A fitted model's guesses for known or invented materials (not first-principles results)

Compound  Symmetry  System  Method  Remark  Result
AlCrNa2O4  P2/m  O vacancy (V_O) diffusion, ion charge: -2, path: the easiest  ML-r2SCAN on a learned potential's paths  -  migration barrier 1.44 eV
AgScTe6Zr2  P312  -  ML-DFT (r2SCAN)  -  bulk modulus 32.5 GPa
ordered CsMnSb0.25P0.75  P4/nmm  -  ML-hybrid DFT (HSE06)  -  estimated band gap 0.92 eV
La2Ni  C2/m  -  ML-DFT (r2SCAN)  -  estimated band gap 0.00 eV
Sm3DyEu4  Pmn21  Dy and Sm on each other's sites, charge: 0  ML-DFT (r2SCAN)  -  energy to exchange two nearby atoms -0.09 eV
(010) Al2N3NaZn surface  Pnc2  -  ML-DFT (r2SCAN)  -  ionization potential 3.50 eV
Ca2ZnO3  P-3m1  (10-11) surface, from the bulk band edges  ML-DFT (r2SCAN)  -  ionization potential 4.45 eV
Mn in the Pd matrix (T = 400 K)  -  -  ML-DFT (r2SCAN)  -  free energy of segregation to grain boundaries -0.02 eV
C2/m SrBi2O4(100) on P-3m1 SnSe2(0001)  -  -  ML-r2SCAN+rVV10  this method failed a lab check  work of separation 0.25 J/m²
tetragonal HfO2(001) with an IrP3(100) overlayer  -  -  ML-r2SCAN+rVV10  this method failed a lab check  work of separation 0.91 J/m²
Al3CdSb5  P222_1  -  ML-hybrid DFT (HSE06)  -  electronic permittivity 12.4
CaMg4Sn5  P4/mmm  -  ML-DFT (r2SCAN)  -  plasma frequency 7.69 eV
Fm-3m K2S(111) on Fm-3m NaBr(110)  -  -  ML-r2SCAN+rVV10 with HSE06 band edges  -  valence offset (film less substrate) 2.03 eV
Pt2Ti5  C2/m  -  ML-DFT (r2SCAN)  -  bulk modulus 161 GPa
NiMo4S8  P63mc  (10-12) surface, from the bulk band edges  ML-hybrid DFT (HSE06)  -  ionization potential 5.64 eV
GaN(10-10)–NbRh interface  -  -  ML-DFT (r2SCAN)  -  interface energy 1.06 J/m²
crystalline Au3Ta on amorphous ZrO2 with 7 O/nm² between them  -  -  ML-DFT (r2SCAN)  a learned potential made the glass  unrelaxed work of separation 3.65 J/m²
amorphous FeNiGe alloy (atomic ratio Fe:Ni:Ge = 78:16:6)  -  -  ML-DFT (r2SCAN)  a learned potential made the glass  formation energy 0.07 eV/atom
amorphous Hf65Lu35 oxide  -  -  ML-r2SCAN+rVV10  a learned potential made the glass  Young's modulus 139 GPa
CaGa8Si2Sr2  Cmcm  neutral Sr-site vacancy, μ_Sr at the Sr-rich limit  ML-DFT (r2SCAN)  -  formation energy 2.96 eV
orthorhombic perovskite HfO3Sr  Pnma  vanadium incorporated on the Hf sublattice  ML-hybrid DFT (HSE06)  further charges may be stable  transition level above valence band (+1/0) 2.11 eV
AlN(000-1)–CaAu5 interface  -  -  ML-r2SCAN with HSE06 band edges  this method failed a lab check  electron barrier 2.54 eV
Al(111)/WSi-ended W5Si3-type W5Si3(110)  -  -  ML-r2SCAN+rVV10  this method failed a lab check  work of separation 3.49 J/m²
AlAs0.5Sb0.5/In0.3125Al0.6875As on InP(110)  -  -  ML-HSE06 + spin-orbit coupling  this method failed a lab check  electron barrier from the first layer into the second -0.17 eV